According to ML-r²SCAN, Cu₂GaSr₂ [Immm] has a daylight through a 10 nm film of 40 %.

At the ML-r²SCAN level, BaCu₂LaSn₂ [P3̄m1] shows a daylight through a 10 nm film of 44 %.

According to ML-r²SCAN, Al₆CLa [Cm] has a daylight through a 10 nm film of 14 %.

At the ML-r²SCAN level, Ir₅PtW₂ [Amm2] shows a daylight through a 10 nm film of 11 %.

At the ML-r²SCAN level, In₄RuY [Pm] shows a daylight through a 10 nm film of 20 %.

According to ML-r²SCAN, NNbV2 [F-43m] has a daylight through a 10 nm film of 17 %.

At the ML-r²SCAN level, AuCu₂Se₄Sn [I4̄2m] shows a daylight through a 10 nm film of 59 %.

According to ML-r2SCAN+rVV10, Sr2Bi3Sb2Pd2Se4 [P4/mmm] has a daylight through a 10 nm film of 33 %.

According to ML-r²SCAN, GaIr₂Si [Cm] has a daylight through a 10 nm film of 28 %.

According to ML-r²SCAN, BaSrCa2Ga [P2/m] has a daylight through a 10 nm film of 49 %.

At the ML-r²SCAN level, Ba₂NiO₆Sb [Fm3̄m] shows a daylight through a 10 nm film of 91 %.

At the ML-r²SCAN level, NbPd₄Sc₃ [I4/mmm] shows a daylight through a 10 nm film of 47 %.